# Properties predicted by machine learning for real and hypothetical materials (not first-principles results)

ML-r²SCAN shifted to the HSE06 gap gives Li3GdPtI2O12 (P-421m) a refractive index in the long-wavelength limit of 2.0. ML-r²SCAN shifted to the HSE06 gap gives Fe2TaAl (I4/mmm, tetragonal) a refractive index in the long-wavelength limit of 4.7. ML-r²SCAN+U shifted to the HSE06 gap predicts that SnNb2O6 (C2/m, monoclinic) has a refractive index in the long-wavelength limit of 2.3. ML-r²SCAN shifted to the HSE06 gap predicts that SrYCuS3 (P21/m, monoclinic) has a refractive index in the long-wavelength limit of 2.4. ML-r²SCAN shifted to the HSE06 gap predicts that SrZnTeS5 (C2/c, monoclinic) has a refractive index in the long-wavelength limit of 3.0. ML-r²SCAN+rVV10 shifted to the HSE06 gap gives C6H24Br2N4O2 (P21/c, monoclinic) a refractive index in the long-wavelength limit of 1.6. ML-r²SCAN+U shifted to the HSE06 gap gives La2TaGa3Bi4O16 (R3, rhombohedral) a refractive index in the long-wavelength limit of 2.2. ML-r²SCAN shifted to the HSE06 gap predicts that Fr2GeW3O12 (C2, monoclinic) has a refractive index in the long-wavelength limit of 2.1. ML-r²SCAN+rVV10 shifted to the HSE06 gap gives (C2H10Br2)(C4H2S4) (P-1, triclinic) a refractive index in the long-wavelength limit of 1.9. ML-r²SCAN+rVV10 shifted to the HSE06 gap predicts that C18H30Cl2O2V2PtS2 (P-1, triclinic) has a refractive index in the long-wavelength limit of 1.8. ML-r²SCAN shifted to the HSE06 gap predicts that Rb2PaF7 (C2/c) has a refractive index in the long-wavelength limit of 1.56. ML-r²SCAN+U shifted to the HSE06 gap gives Ba2MnFe6O12 (R-3, rhombohedral) a refractive index in the long-wavelength limit of 2.1.